Estimates, from a fitted model

If I recall correctly, Tl<sub>2</sub>SnAs<sub>2</sub>S<sub>5.4</sub>Se<sub>0.6</sub> has an ML-estimated forbidden gap of 1.92 eV.
If I recall correctly, NdInBr<sub>6</sub> has an ML-estimated forbidden gap of 3.15 eV.
If I recall correctly, ZrS1.95Se0.05 has an ML-estimated forbidden gap of 1.50 eV.
If I recall correctly, CsP2B3O10 has an ML-estimated forbidden gap of 7.40 eV.
If I recall correctly, Al0.89Ga0.11As0.559Sb0.441 has an ML-estimated forbidden gap of 1.39 eV.
If I recall correctly, K<sub>0.04</sub>Tl<sub>0.96</sub>PbI<sub>3</sub> (Pnma, orthorhombic) has an ML-estimated forbidden gap of 2.66 eV.
If I recall correctly, As<sub>0.1</sub>Bi<sub>1.9</sub>Se<sub>3</sub> has an ML-estimated forbidden gap of 0.58 eV.
If I recall correctly, RbTe<sub>2</sub>Tm has an ML-estimated forbidden gap of 2.14 eV.
If I recall correctly, Mn<sub>2</sub>In<sub>0.62</sub>Bi<sub>1.38</sub>O<sub>7</sub> has an ML-estimated forbidden gap of 1.23 eV.
If I recall correctly, NaYb<sub>0.3</sub>Er<sub>0.7</sub>S<sub>2</sub> has an ML-estimated forbidden gap of 3.16 eV.
If I recall correctly, Ge0.74TePb0.26 has an ML-estimated forbidden gap of 0.05 eV.
If I recall correctly, RbNa<sub>5</sub>(PO<sub>4</sub>)<sub>2</sub> has an ML-estimated forbidden gap of 4.96 eV.